# ML estimates for possibly hypothetical materials (not first-principles results)

Compound; Symmetry; Case; Functional; Remark; Result
(010)-oriented SnAlCdAs3 surface; Cc; -; ML-DFT-r2SCAN; -; ionisation energy 5.27 eV
K3InO3; Cmme; -; ML-r2SCANh; -; formation energy from the elements -1.53 eV atom⁻¹
WS3; I41md; (110) surface; ML-r2SCAN+U; -; γ_surf 0.14 J m⁻²
ThAgRbTe3; Cmcm; at 300 K; ML-r2SCAN+rVV10; -; isotope-pure lattice thermal conductivity (LTC) 1.09 W m-1 K-1
In2YAlAs4; I-4; (110) surface; ML-DFT-r2SCAN; -; γ_surf 0.61 J m⁻²
R-3m Pt2Te3(0001) on Fm-3m Mg2Ge(111); -; -; ML-r2SCAN+rVV10 with HSE06 band edges; this method failed a lab check; Schottky barrier height for electrons 0.40 eV
Zr30Pd5Bi18O; P-31m; (10-11) surface; ML-DFT-r2SCAN; -; γ_surf 1.18 J m⁻²
Rb2TeW4S9; R3c; -; ML-r2SCAN+rVV10; -; hole effective mass mh* 2.48 mₑ
Zn4CdTe4S; Imm2; Ce dopant on a Cd site, in the growth that favours it most; ML-r2SCAN+rVV10 with HSE06 band edges; further charges may be stable; formation energy for EF in the middle of the band gap 1.51 eV
a-ZrO2–largely disordered BeSr interface; -; -; ML-DFT-r2SCAN; a learned potential made the glass; W_sep (unrelaxed) 3.50 J m⁻²
TiLi4F7; Imm2; -; ML-r2SCAN+U; -; me* 24.4 mₑ
VTi3N3; Cmcm; -; ML-DFT-r2SCAN; -; electrical resistivity at 300 K 43.4 uOhm cm
Ir3ThS8; P-6m2; vacancy on the S sublattice, in the growth that favours it most; ML-r2SCAN+rVV10 with HSE06 band edges; further charges may be stable; formation energy for EF in the middle of the band gap 1.48 eV
AuSn on GaN(0001); -; -; ML-r2SCAN with HSE06 band edges; this method failed a lab check; Schottky barrier height for electrons 0.96 eV
1L-PdSe2 contacted by Ti2CCl2; -; -; ML-r2SCAN+rVV10; -; Wad (unrelaxed) 0.22 J m⁻²
triclinic HfZrO4(001) [baddeleyite (001)] on a tetragonal HgCdTe2(001) [zincblende (100)] substrate; -; -; ML-r2SCAN+rVV10 with HSE06 band edges; -; valence band discontinuity ΔEv (positive if higher in HfZrO4) -3.04 eV